Crystal, Method, Electron barrier [eV]
Zn(0001)/SnO2(110) stack, ML-r²SCAN+rVV10 with HSE06 band edges, -0.4
Pd(111) on YVO4(100) (zircon structure), ML-r²SCAN+rVV10 with HSE06 band edges, 0.8
V(110)/LaAlO3(10−14) stack, ML-r²SCAN+rVV10 with HSE06 band edges, 1.1
Fe(110)/BaWO4(001) stack, ML-r²SCAN+rVV10 with HSE06 band edges, 1.8